- TiCr6Mn2 [C2/m]: ML-r2SCAN root-mean-square Fermi velocity 2.62 ×10⁵ m/s
- Mg3AgGa2 [P4/mmm]: ML-r2SCAN root-mean-square Fermi velocity 12.7 ×10⁵ m/s
- BiRh2Sn [I4/mmm]: ML-r2SCAN root-mean-square Fermi velocity 6.73 ×10⁵ m/s
- La6In5Ge [Cmmm]: ML-r2SCAN root-mean-square Fermi velocity 4.09 ×10⁵ m/s
- Ho2Sc2S5 [C2/m]: ML-r2SCAN root-mean-square Fermi velocity 5.41 ×10⁵ m/s
- YCuPdSi2 [I-4m2]: ML-r2SCAN root-mean-square Fermi velocity 8.0 ×10⁵ m/s
- PtAl5 [Cmmm]: ML-r2SCAN root-mean-square Fermi velocity 9.8 ×10⁵ m/s
- EuScS2 [R-3m]: ML-r2SCAN root-mean-square Fermi velocity 3.42 ×10⁵ m/s
- Rh4Zn3Sn [Im-3m]: ML-r2SCAN root-mean-square Fermi velocity 7.43 ×10⁵ m/s
- Ba2MgAg3Sb4 [P-4m2]: ML-r2SCAN+rVV10 root-mean-square Fermi velocity 11.3 ×10⁵ m/s
- MnZn12Pd3O8 [P-3m1]: ML-r2SCAN root-mean-square Fermi velocity 5.16 ×10⁵ m/s
- Mg2AlGa8Cu3 [Imm2]: ML-r2SCAN root-mean-square Fermi velocity 8.8 ×10⁵ m/s
- FeMoC2 [P6_3/mmc]: ML-r2SCAN root-mean-square Fermi velocity 2.88 ×10⁵ m/s
- In5Sb2NTe [P4/mmm]: ML-r2SCAN+rVV10 root-mean-square Fermi velocity 7.64 ×10⁵ m/s
- Ta2Mo5Co6 [R-3m]: ML-r2SCAN root-mean-square Fermi velocity 1.77 ×10⁵ m/s
- Zr3NiRh2Au3 [P-62m]: ML-r2SCAN root-mean-square Fermi velocity 3.52 ×10⁵ m/s
- Fe6Au5O [P2/m]: ML-r2SCAN root-mean-square Fermi velocity 4.50 ×10⁵ m/s
- Ni3InBi [P2_1/m]: ML-r2SCAN root-mean-square Fermi velocity 3.51 ×10⁵ m/s
- Ca2Ag3 [Cmcm]: ML-r2SCAN root-mean-square Fermi velocity 6.91 ×10⁵ m/s
- La2HfPd2 [P3]: ML-r2SCAN root-mean-square Fermi velocity 2.14 ×10⁵ m/s
- La6Co2Al [Immm]: ML-r2SCAN root-mean-square Fermi velocity 2.31 ×10⁵ m/s
- La11Mn3Zn2Ag4Pd6 [R-3m]: ML-r2SCAN root-mean-square Fermi velocity 2.10 ×10⁵ m/s
- CuMgSnSe4 [Imma]: ML-r2SCAN root-mean-square Fermi velocity 3.04 ×10⁵ m/s
- Cu4AgGa [C2/m]: ML-r2SCAN root-mean-square Fermi velocity 10.6 ×10⁵ m/s
- CuAg4S2 [R-3m]: ML-r2SCAN root-mean-square Fermi velocity 5.82 ×10⁵ m/s
- Nd4MgRh [F-43m]: ML-r2SCAN root-mean-square Fermi velocity 1.80 ×10⁵ m/s
- Ca3ZnW8 [R3m]: ML-r2SCAN root-mean-square Fermi velocity 3.76 ×10⁵ m/s
- Y21Zr3Ni16Ge32 [C2/m]: ML-r2SCAN root-mean-square Fermi velocity 3.12 ×10⁵ m/s
- SrCaIr2Ga2 [P-3m1]: ML-r2SCAN root-mean-square Fermi velocity 6.15 ×10⁵ m/s
- Ti2TaSnC2 [P6_3/mmc]: ML-r2SCAN root-mean-square Fermi velocity 5.05 ×10⁵ m/s
- MgSb5Sn2 [Immm]: ML-r2SCAN root-mean-square Fermi velocity 9.0 ×10⁵ m/s
- Y2Co2Ga3 [C2/m]: ML-r2SCAN root-mean-square Fermi velocity 3.12 ×10⁵ m/s